Surrogate-model predictions for materials that may not exist:

Within ML-r2SCAN+rVV10 with HSE06 band edges, Ta2O5(100) [C2/c]/LaBr3(10-10) [P63/m] is found to have a valence band offset of Ta2O5 with respect to LaBr3 of -1.31 eV.

Within ML-HSE06, Rh2YSr3O9 in Immm is found to have a predicted energy gap of 0.00 eV.

GaAg3 in Pmm2 was studied in ML-r²SCAN, where its predicted energy gap equals 0.00 eV.

Within ML-r²SCAN, Be2P2O7 in P2/m is found to have an elastic shear modulus of 69 GPa.

Within ML-HSE06 + SOC, the InP0.5As0.5/Ga0.5625Al0.4375Sb interface on a (001) InAs substrate (remark: this method failed a lab check) is found to have a valence band offset of InAs0.5P0.5 with respect to Al0.4375Ga0.5625Sb of -0.57 eV.

WAl6Ca4O16 in C2/c (temperature: 300) was studied in ML-r²SCAN, where its lattice contribution to the thermal conductivity at 300 K (directional average, single isotope per element, r2SCAN + BTE) equals 2.47 W/m-K.

AgLaSrTeS2 in Cmcm was studied in ML-r2SCAN+rVV10, where its electron effective mass equals 1.03 m_0.

A neutral S-site vacancy in RhAgS2 in P3m1 (under sulfur-rich conditions) was studied in ML-r2SCAN+rVV10, where its E_f equals 1.97 eV.